Estimates for ideal, clean interfaces

Formula	Functional	Remark	Result
TbTe (100)/InGaP$_2$ (100) [zincblende (110)] interface	estimated r2SCAN+rVV10	this method failed a lab check: work of separation	work per unit area to separate the interface into two free surfaces 0.9 J m⁻²
Pbcn W2C(101) on I41md NbAs(101)	estimated r2SCAN+rVV10	-	work per unit area to separate the interface into two free surfaces 4 J m⁻²
PtIn$_2$ (111)/VRh$_3$ (111) interface	estimated r2SCAN+rVV10	-	work per unit area to separate the interface into two free surfaces 2.9 J m⁻²
Sr (001) coating on VB (101)	estimated r2SCAN+rVV10	this method has passed no lab check, and failed one on pairs that react	reversible work per unit area to separate the interface into two free surfaces 1.9 J m⁻²
NbAs (103)/Ag$_2$F (01$\bar{1}$1) interface	estimated r2SCAN+rVV10	-	work per unit area to separate the interface into two free surfaces 1.4 J m⁻²
Zn(0001) on SrHfO3(001) (orthorhombic perovskite structure)	estimated r2SCAN+rVV10	this method failed a lab check: a work of adhesion's change between two substrates	reversible work per unit area to separate the interface into two free surfaces 0.8 J m⁻²
Ru (10$\bar{1}$1)/NbSe$_3$ (001) interface	estimated r2SCAN+rVV10	-	work per unit area to separate the interface into two free surfaces 2.6 J m⁻²
Si (111)/BaCu$_4$S$_3$ (010) interface	estimated r2SCAN+rVV10	-	work per unit area to separate the interface into two free surfaces 0.7 J m⁻²
Pm-3m SrTl(110) on I-42d CuAlS2(101)	estimated r2SCAN+rVV10	this method failed a lab check: work of separation	work per unit area to separate the interface into two free surfaces 1.2 J m⁻²
Fm-3m NdSe(100) on P4/mcc NbTe4(100)	estimated r2SCAN+rVV10	-	work per unit area to separate the interface into two free surfaces 1.1 J m⁻²
HoS (100)/Ag$_2$BaS$_2$ (0001) interface	estimated r2SCAN+rVV10	this method failed a lab check: work of separation	work per unit area to separate the interface into two free surfaces 1.2 J m⁻²
Fd-3m NdPt2(100) on Pm-3m BaMoO3(100)	estimated r2SCAN+rVV10	-	work per unit area to separate the interface into two free surfaces 3.1 J m⁻²
orthorhombic perovskite BaTiO$_3$ (010)/SiSe$_2$ (010) interface	estimated r2SCAN+rVV10	-	work per unit area to separate the interface into two free surfaces 0.3 J m⁻²
Fe(110) on Mo-ended Mo3Si(001) (A15 structure)	estimated r2SCAN+rVV10	this method has passed no lab check, and failed one on pairs that react	reversible work per unit area to separate the interface into two free surfaces 5 J m⁻²
Ti (0001)/ε-GaSe (0001) interface	estimated r2SCAN+rVV10	this method failed a lab check: work of separation	work per unit area to separate the interface into two free surfaces 1.8 J m⁻²
AlTi$_4$N$_3$ (0001)/Ba$_3$SnO (111) interface	estimated r2SCAN+rVV10	-	work per unit area to separate the interface into two free surfaces 2.5 J m⁻²
Au (110)/YH$_2$ (110) interface	estimated r2SCAN+rVV10	-	work per unit area to separate the interface into two free surfaces 2.4 J m⁻²
P-3m1 ZrS2(0001) on P63/mmc Zr2N2S(0001)	estimated r2SCAN+rVV10	-	work per unit area to separate the interface into two free surfaces 0.7 J m⁻²
TiW (111) [bcc (111)]/TiTc (111) interface	estimated r2SCAN+rVV10	-	work per unit area to separate the interface into two free surfaces 7.9 J m⁻²
W$_5$Si$_3$ (110)/PrH$_2$ (110) interface	estimated r2SCAN+rVV10	-	work per unit area to separate the interface into two free surfaces 2.3 J m⁻²
LuMg (100)/ZnSiO$_3$ (110) interface	estimated r2SCAN+rVV10	this method failed a lab check: work of separation	work per unit area to separate the interface into two free surfaces 3 J m⁻²
BaTe (100)/NiTiO$_3$ (10$\bar{1}$1) interface	estimated r2SCAN+rVV10	-	work per unit area to separate the interface into two free surfaces 0.9 J m⁻²
LaGa$_2$ (10$\bar{1}$1)/Ge$_4$As$_2$Te$_7$ (0001) interface	estimated r2SCAN+rVV10	this method failed a lab check: work of separation	work per unit area to separate the interface into two free surfaces 0.9 J m⁻²
I41/amd ScVO4(101) on P4/nmm BaHI(001)	estimated r2SCAN+rVV10	-	work per unit area to separate the interface into two free surfaces 0.3 J m⁻²
InGaAs$_2$ (112) [zincblende (110)]/InAs (110) interface	estimated r2SCAN+rVV10	-	work per unit area to separate the interface into two free surfaces 1.4 J m⁻²
Fm-3m Pd(100) on P63/mmc Hf(10-11)	estimated r2SCAN+rVV10	-	work per unit area to separate the interface into two free surfaces 5.7 J m⁻²
RuO$_2$ (100)/YB$_2$ (11$\bar{2}$0) interface	estimated r2SCAN+rVV10	-	work per unit area to separate the interface into two free surfaces 5.2 J m⁻²
ZnSe (111)A/La$_3$TaO$_7$ (110) interface	estimated r2SCAN+rVV10	-	work per unit area to separate the interface into two free surfaces 1 J m⁻²
MnPS$_3$ (001)/BAs (111)B interface	estimated r2SCAN+rVV10	-	work per unit area to separate the interface into two free surfaces 0.4 J m⁻²
TiCoSb (110)/WS$_2$ (0001) interface	estimated r2SCAN+rVV10	-	work per unit area to separate the interface into two free surfaces 0.6 J m⁻²
V$_3$Si (110)/Au (110) interface	estimated r2SCAN+rVV10	-	work per unit area to separate the interface into two free surfaces 4.2 J m⁻²
GaPO$_4$ (10$\bar{1}$0)/BeSiN$_2$ (100) interface	estimated r2SCAN+rVV10	-	work per unit area to separate the interface into two free surfaces 1.7 J m⁻²